Rough figures, taken from calculations and perturbed at random

According to approximate HSE06, the Ti_Ga substitutional defect and the V_O defect on neighbouring sites in β-Ga2O3 has a pair binding energy at total charge +1 of -0.61 eV.
At the approximate HSE06 level, vacancy-mediated silicon diffusion in HfO2 in Pca21 (polar orthorhombic, on Hf's site, paired with a vacancy of Hf, charge -4) shows a hopping barrier for long-range diffusion (along [1 0 0]) of 3.72 eV.
According to approximate HSE06, N on the Si sublattice paired with Bi on the Si sublattice at nearest-neighbour distance in diamond cubic Si has a binding energy in the neutral charge state of 1.66 eV.